Neural-network predictions for possibly hypothetical materials.

When ordered LiAl0.5Ga0.5S2 (I-4) is calculated with ML-r2SCAN shifted to the HSE06 gap, the birefringence Δn at 589 nm is 0.012.
When an interstitial H atom (H_i) in B3 Mg3 O10 Sm1 V1 (C2/c) (in the growth regime where the defect forms most readily) is calculated with ML-r2SCAN with HSE06 band edges (remark: further charges may be stable), the energy of formation for net charge +1 with the electron chemical potential at the VBM is 0.3 eV.
We ran ML-r2SCAN on RuPd9Bi2 (P4/mmm) and found that its modulus of elasticity is 122 GPa.
We ran ML-r2SCAN on ordered Mg4In0.4Ga0.6Co8Ge3 (R-3m) and found that its spin polarisation of the current is 38 %.
We ran ML-r2SCAN+U on Ge3 O16 Zn10 (R-3m) and found that its longitudinal sound velocity vL is 6.5 km/s.
When Be1 Se2 Zn1 (Pmc21) is calculated with ML-r2SCAN+SOC, the Eg (r2SCAN+SOC) is 2.9 eV.
When O6 Tb3 Y1 (R-3) is calculated with ML-r2SCAN, the vibrational contribution to the free energy at 100 K is 54 meV per atom.
When Cs1 Eu1 O8 Se2 (C2/m) is calculated with ML-r2SCAN, the ΔE to next CB (same spin) is 3.4 eV.
When As3 Bi10 Sc13 Y1 (P-42m) is calculated with ML-r2SCAN+rVV10, the longitudinal sound velocity vL is 4.1 km/s.
We ran ML-HSE06 on Zr2Al2H4C13O11 (P21) and found that its predicted band gap including spin-orbit coupling is 3.7 eV.
We ran ML-r2SCAN on K1 O24 Si8 V6 (C2/m) and found that its magnitude of the spin polarization at the Fermi level is 66 %.
When Co8 Cu9 Fe4 Pd3 (P4mm) is calculated with ML-r2SCAN, the maximum Drude plasma frequency is 6.0 eV.
When ordered Ta8Cu3Se0.5S8.5 (P4/nmm) is calculated with ML-r2SCAN, the CIE 1976 lightness is 71.
We ran ML-r2SCAN on Al3 Cu1 (Pmmm) and found that its abs. cross section per particle volume (small sphere in water, 400–700 nm) is 6.0 μm²/μm³.
When Ag1 La1 S2 Sr1 Te1 (Cmcm) is calculated with ML-r2SCAN+rVV10, the predicted band gap volume deformation potential is -1.1 eV.
We ran ML-r2SCAN on Cr1 Sn2 Zn1 (P4/mmm) and found that its worst-axis ρ0λ is 21 ×10⁻¹⁶ Ω m².